These calculated values have been blurred a little, so none is exact

Crystal, Symmetry, System, Theory, Remark, Thermodynamic charge transition level (+1/0) from the valence band [eV]
HfZrO4, Pc, "single Ti atom replacing Hf next to a single La atom replacing Zr, an ordered alloy", approximate HSE06, the host may rearrange around La_Zr–Ti_Hf(+1), 0.31